{"compound": "CsGeB3O7", "space_group": "Pm", "method": "ML-r2SCAN", "hole mass [m_e]": 6.6}
{"compound": "In0.375Ga0.625P0.125Sb0.875–In0.5625Ga0.4375As0.8125Sb0.1875 heterointerface, strained to GaSb (001)", "method": "ML-HSE06 with spin–orbit coupling", "remark": "this method failed a lab check", "hole barrier from the first layer into the second [eV]": 0.32}
{"compound": "cubic NaCl (100)/cubic RuSi (110) interface", "method": "ML-r2SCAN+rVV10 with HSE06 band edges", "valence offset (film less substrate) [eV]": -3.30}
{"compound": "tetragonal Ac8S5I", "space_group": "I-4, tetragonal", "method": "ML-r2SCAN", "estimated band gap [eV]": 0.00}
{"compound": "rhombohedral Na8Li4Nb9P3O36", "space_group": "R3, rhombohedral", "method": "ML-r2SCAN", "electron effective mass [electron masses]": 3.4}
{"compound": "a-Ge0.03P0.16Te0.07Se0.74", "method": "ML-r2SCAN+rVV10", "remark": "a learned potential made the glass", "density [g/cm³]": 4.11}
{"compound": "BaSc4O7", "space_group": "C2/c", "system": "Sc on Ba's site", "method": "ML-DD-RSH-CAM", "remark": "further charges may be stable", "transition level above valence band (0/-1) [eV]": 6.41}
{"compound": "tetragonal BeCoAlO4", "space_group": "P4122, tetragonal", "method": "ML-r2SCAN+U and HSE06", "static dielectric constant": 8.4}
{"compound": "orthorhombic Mn14V2Fe5Ge5(011) slab", "space_group": "Pnma, orthorhombic", "method": "ML-r2SCAN", "work function [eV]": 4.09}
{"compound": "a-Si0.13Sb0.87", "method": "ML-r2SCAN", "remark": "a learned potential made the glass", "static dielectric constant": 29.4}
{"compound": "Sr2MgGa2PdF13", "space_group": "Pmc21", "method": "ML-r2SCAN", "electron effective mass [electron masses]": 12.2}
{"compound": "monolayer SnSe/Au (110)", "method": "ML-r2SCAN+rVV10", "unrelaxed work of separation [J/m²]": 1.10}